ML-HSE06, of the electrons alone, at long wavelengths gives Hf2Mn2O7 [P-1] an index of refraction of 2.2.
ML-r²SCAN predicts that tetragonal ZrTiAu2Si4 [P4mm] has a color coordinate L* of 79.